Surrogate-model predictions

According to ML-predicted r2SCAN+rVV10, Ba2NF (0001) with a silicon (111) overlayer has a work of separation per unit area of 1.51 J/m2.

At the ML-predicted r2SCAN+rVV10 level, dititanium oxide (01-11) with a Zr2Ni (110) overlayer shows a work of separation per unit area of 3.22 J/m2.

According to ML-predicted r2SCAN+rVV10, P6/mmm MgB2(0001) on P42/mnm MgF2(101) (remark: this method failed a lab check: work of separation) has a work of separation per unit area of 0.74 J/m2.

At the ML-predicted r2SCAN+rVV10 level, titanium dioxide (112) [I41/amd] with a bismuth metasilicate (110) overlayer shows a work of separation per unit area of 0.56 J/m2.

According to ML-predicted r2SCAN+rVV10, the interface between tantalum (110) and titanium monosilicide (110) (FeB type) (remark: this method has passed no lab check, and failed one on pairs that react) has an interface separation energy of 3.61 J/m2.

According to ML-predicted r2SCAN+rVV10, aluminum carbide (0001) with a monoclinic molybdenum dioxide (010) overlayer (remark: this method failed a lab check: work of separation) has a work of separation per unit area of 1.16 J/m2.

According to ML-predicted r2SCAN+rVV10, InGaP2 (100) [zincblende (110)] with a ThRh3 (100) overlayer (remark: this method failed a lab check: work of separation) has a work of separation per unit area of 4.22 J/m2.

At the ML-predicted r2SCAN+rVV10 level, cubic gallium nitride (110) with a scandium monogermanide (111) overlayer (remark: this method failed a lab check: work of separation) shows a work of separation per unit area of 2.58 J/m2.

At the ML-predicted r2SCAN+rVV10 level, Ta6S (10-1) with a niobium ditelluride (10-1) overlayer shows a work of separation per unit area of 1.57 J/m2.

At the ML-predicted r2SCAN+rVV10 level, VRh3 (110) with a tungsten disilicide (110) overlayer shows a work of separation per unit area of 4.7 J/m2.

At the ML-predicted r2SCAN+rVV10 level, barium selenide (100) with a hafnium oxide (001) [Pbca] overlayer shows a work of separation per unit area of 0.88 J/m2.

At the ML-predicted r2SCAN+rVV10 level, PtSn (10-10) with a Mo2GaC (0001) overlayer shows a work of separation per unit area of 3.04 J/m2.

According to ML-predicted r2SCAN+rVV10, dimolybdenum nitride (101) with a platinum (111) overlayer has a work of separation per unit area of 5.63 J/m2.

According to ML-predicted r2SCAN+rVV10, niobium-tin (110) with a Pd4Se (100) overlayer has a work of separation per unit area of 5.25 J/m2.

At the ML-predicted r2SCAN+rVV10 level, niobium (110) with a Nb5Ge3 (211) overlayer shows a work of separation per unit area of 3.9 J/m2.

According to ML-predicted r2SCAN+rVV10, Pm-3m TiRe(100) on R-3m NaRhO2(10-14) (remark: this method failed a lab check: work of separation) has a work of separation per unit area of 4.56 J/m2.

At the ML-predicted r2SCAN+rVV10 level, P-6m2 MoC(10-10) on Cmcm TiSi2(010) shows a work of separation per unit area of 4.25 J/m2.

According to ML-predicted r2SCAN+rVV10, hexagonal gallium nitride (10-10) with a PrCd (111) overlayer (remark: this method failed a lab check: work of separation) has a work of separation per unit area of 2.32 J/m2.

According to ML-predicted r2SCAN+rVV10, beryllium oxide (0001)A with a Ti3O (10-10) overlayer (remark: this method failed a lab check: work of separation) has a work of separation per unit area of 1.9 J/m2.

At the ML-predicted r2SCAN+rVV10 level, scandium monotelluride (10-10) with an iridium (111) overlayer shows a work of separation per unit area of 2.07 J/m2.

According to ML-predicted r2SCAN+rVV10, RbTbSe2 (0001) with a hexagonal lanthanum (0001) overlayer (remark: this method failed a lab check: work of separation) has a work of separation per unit area of 0.35 J/m2.

At the ML-predicted r2SCAN+rVV10 level, Pm-3m FeNi3(111) on I4/mcm Ta2Si(112) shows a work of separation per unit area of 4.63 J/m2.

According to ML-predicted r2SCAN+rVV10, Pd13Te3 (100) with a PrMg2 (110) overlayer has a work of separation per unit area of 3.47 J/m2.

At the ML-predicted r2SCAN+rVV10 level, scandium fluoride (110) with a tetragonal barium titanate (210) overlayer shows a work of separation per unit area of 1.57 J/m2.

According to ML-predicted r2SCAN+rVV10, Pnna BiTaO4(010) on Pnna BiNbO4(100) has a work of separation per unit area of 0.54 J/m2.

At the ML-predicted r2SCAN+rVV10 level, the interface between aluminum (111) and cobalt disilicide (111) (fluorite type) (remark: this method has passed no lab check, and failed one on pairs that react) shows an interface separation energy of 2.34 J/m2.

At the ML-predicted r2SCAN+rVV10 level, the interface between lanthanum (111) and yttrium disilicate (111) (thortveitite type) (remark: this method failed a lab check: a work of adhesion's change between two substrates) shows an interface separation energy of 1.27 J/m2.

At the ML-predicted r2SCAN+rVV10 level, technetium (10-10) with a zirconium disilicide (021) overlayer shows a work of separation per unit area of 3.95 J/m2.

At the ML-predicted r2SCAN+rVV10 level, I4/mcm Nb5Si3(100) on P-421c Pd4Se(001) shows a work of separation per unit area of 4.78 J/m2.

According to ML-predicted r2SCAN+rVV10, thallium chloride (100) with a palladium (100) overlayer (remark: this method failed a lab check: work of separation) has a work of separation per unit area of 0.94 J/m2.

At the ML-predicted r2SCAN+rVV10 level, zirconium disulfide (0001) with an aluminum fluoride (0001) overlayer shows a work of separation per unit area of 0.15 J/m2.

According to ML-predicted r2SCAN+rVV10, magnesium silicide (110) with a TaNi3 (001) overlayer (remark: this method failed a lab check: work of separation) has a work of separation per unit area of 2.95 J/m2.